Estimated by a model fitted to DFT

P-62m TaN(10-10) on Pm-3m TbHg(100) was studied in ML-r²SCAN+rVV10, where its work of separation equals 3.9 J/m².